Estimates, from a fitted model

Columns: ML-estimated unit-cell parameter a [ångströms]; ML-estimated Debye temperature [K]; ML-estimated thermal conductivity [W/(m K)]; ML-estimated hardness [GPa]; ML-estimated melting temperature [kelvin]
BCaAl₄ (F-43m) = 5.562, 514, 26, 6.1, 1400
SmCu₂As₂ (I4/mmm) = 4.117, 276, 12, 2.89, 1500
TbFeGa (F-43m) = 5.852, 290, 4.6, 5.3, 1400
PbTe₀.₃Se₀.₇ (Fm-3m) = 6.165, 167, 1.4, 0.458, 1300
Sr₂SiO₃F₂ (P4/nmm) = 6.238, 427, 2.0, 4.74, 1800
SmLi2Si2 (I4/mmm) = 4.266, 442, 22, 4.91, 1500
ZrCo₀.₆Fe₀.₄Sb (F-43m) = 6.45, 359, 11, 7.9, 1700
BAgP₂ (P4/nmm) = 4.890, 345, 6.3, 5.4, 1100
AgRhSe₂ (R-3m) = 3.687, 185, 1.4, 1.44, 1200
TiGeO₄ (I4₁/a) = 4.725, 622, 5.3, 11.3, 1500
La3CuAgS7 (P63) = 10.28, 281, 1.0, 3.38, 1500
In₁.₅₇Sc₀.₄₃Ir₂ (Fm-3m) = 5.962, 269, 43, 4.99, 1900
Mo0.94W0.06S2 (P63/mmc) = 3.145, 303, 77, 5.8, 1600
Zn₃BH₃O₃F₃ (P6₃/m) = 7.90, 305, 1.5, 2.78, 660
Ba₄NTlP₈ (I4/mmm) = 9.54, 238, 1.0, 3.71, 1300
Rb3As2Au3 (R-3m) = 6.31, 131, 0.79, 1.18, 920